B₄Ru₅Sn₂ (Pbam), one tin and one ruthenium atom with their lattice sites swapped, charge: 0 by ML-DFT-r2SCAN -> swap energy ΔE_swap for two nearby atoms 3.85 eV
C₈H₆N₄OS (P-1), one carbon and one sulfur atom with their lattice sites swapped, charge: 0 by ML-DFT-r2SCAN -> swap energy ΔE_swap for two nearby atoms 1.90 eV
Au₉CuSr₂ (P4/mmm), one copper and one strontium atom with their lattice sites swapped, charge: 0 by ML-DFT-r2SCAN -> swap energy ΔE_swap for two nearby atoms 0.95 eV
CaTi2Sn4P13 (P42/mcm), Sn and Ca on each other's sites, charge: 0 by ML-DFT-r2SCAN -> swap energy ΔE_swap for two nearby atoms 1.09 eV
Ca3MoO6 (R-3), Mo and O on each other's sites, charge: 0 by ML-r2SCAN+U -> swap energy ΔE_swap for two nearby atoms 8.34 eV
BINi₃O₈ (R-3m), one iodine and one boron atom with their lattice sites swapped, charge: 0 by ML-DFT-r2SCAN -> swap energy ΔE_swap for two nearby atoms 4.44 eV
CoO₆SnSr₃ (C2/c), one cobalt and one tin atom with their lattice sites swapped, charge: 0 by ML-r2SCAN+U -> swap energy ΔE_swap for two nearby atoms 1.36 eV
BiKMoO₈W (C2), one potassium and one molybdenum atom with their lattice sites swapped, charge: 0 by ML-DFT-r2SCAN -> swap energy ΔE_swap for two nearby atoms 4.42 eV
FeTaO₄ (iron(III) tantalate) (P2/c), one iron and one tantalum atom with their lattice sites swapped, charge: 0 by ML-DFT-r2SCAN -> swap energy ΔE_swap for two nearby atoms 1.20 eV
Br₂Cl₂H₆N₂PbSn (P-1), one tin and one bromine atom with their lattice sites swapped, charge: 0 by ML-DFT-r2SCAN -> swap energy ΔE_swap for two nearby atoms 2.75 eV
ordered NaTa₀.₅Nb₀.₅O₃ (R3), one niobium and one tantalum atom with their lattice sites swapped, charge: 0 by ML-DFT-r2SCAN -> swap energy ΔE_swap for two nearby atoms 0.03 eV
BaSrZrO4 (I4mm), Ba and Sr on each other's sites, charge: 0 by ML-DFT-r2SCAN -> swap energy ΔE_swap for two nearby atoms 0.00 eV